Machine-learning estimates, not calculations

hexagonal Li3As(0001) on trigonal Se(10-10) by ML-estimated r2SCAN+rVV10 → work of separation 0.7 J/m²
Fm-3m HfB12(111) on P6/mmm TaB2(0001) by ML-estimated r2SCAN+rVV10 → work of separation 7.4 J/m²
Pm-3n Mo3Si(100) on Fm-3m Tl2PtCl6(111) by ML-estimated r2SCAN+rVV10 (remark: this method failed a lab check: work of separation) → work of separation 1.7 J/m²
Pm-3m MgAu(111) on Pnma NiGe(101) by ML-estimated r2SCAN+rVV10 → work of separation 2.1 J/m²
bcc Li(110) on cubic YP(100) by ML-estimated r2SCAN+rVV10 → work of separation 1.1 J/m²
P-43m Cu3VS4(100) on Fm-3m LuN(100) by ML-estimated r2SCAN+rVV10 → work of separation 1.3 J/m²
fcc Ag(110) on orthorhombic SrGd2O4(001) by ML-estimated r2SCAN+rVV10 (remark: this method failed a lab check: work of separation) → work of separation 0.9 J/m²
hexagonal Co(0001) on hexagonal PdTe(0001) by ML-estimated r2SCAN+rVV10 → work of separation 2.3 J/m²
tetragonal TiAl3(112) on orthorhombic ZrGeTe4(010) by ML-estimated r2SCAN+rVV10 (remark: this method failed a lab check: work of separation) → work of separation 0.7 J/m²
rock-salt NdSb(100) on cubic NiMnSb(110) by ML-estimated r2SCAN+rVV10 → work of separation 1.4 J/m²
I4/mmm NbPd3(001) on Cmc21 BaMgF4(010) by ML-estimated r2SCAN+rVV10 (remark: this method failed a lab check: work of separation) → work of separation 0.7 J/m²
R-3m PtCoO2(0001) on Im-3m Li(110) by ML-estimated r2SCAN+rVV10 → work of separation 5 J/m²
P-6m2 WC(10-11) on P4132 Mo3Al2C(110) by ML-estimated r2SCAN+rVV10 → work of separation 4.3 J/m²
cubic Ir(110) on orthorhombic Ag2BaSnS4(001) by ML-estimated r2SCAN+rVV10 (remark: this method failed a lab check: work of separation) → work of separation 2.2 J/m²
tetragonal Ir3Si(001) on rhombohedral ZnSnF6(01-12) by ML-estimated r2SCAN+rVV10 (remark: this method failed a lab check: work of separation) → work of separation 0.6 J/m²
tetragonal Hf2Ge(112) on Td-WTe2(001) by ML-estimated r2SCAN+rVV10 → work of separation 1.2 J/m²
rhombohedral Sb(0001) on rhombohedral Ga2O3(0001) by ML-estimated r2SCAN+rVV10 (remark: this method failed a lab check: work of separation) → work of separation 0.5 J/m²
W(110) deposited on NiSi2(110) by ML-estimated r2SCAN+rVV10 (remark: this method has passed no lab check, and failed one on pairs that react) → work of separation 4.4 J/m²
bcc Nb(100) on cubic RuSi(110) by ML-estimated r2SCAN+rVV10 (remark: this method failed a lab check: work of separation) → work of separation 4.8 J/m²
cubic NdSe(100) on tetragonal W2B(101) by ML-estimated r2SCAN+rVV10 → work of separation 2.3 J/m²
P63/mmc Co(0001) on I4/mmm SrGa4(103) by ML-estimated r2SCAN+rVV10 → work of separation 2.8 J/m²
hexagonal TaB2(10-11) on rhombohedral RbLaS2(0001) by ML-estimated r2SCAN+rVV10 (remark: this method failed a lab check: work of separation) → work of separation 0.3 J/m²
Pm-3m PrMg(110) on Pm-3m LaZn(110) by ML-estimated r2SCAN+rVV10 → work of separation 1.9 J/m²
P-4m2 AlInAs2(100) [zincblende (110)] on I-42d CuInSe2(101) by ML-estimated r2SCAN+rVV10 → work of separation 0.8 J/m²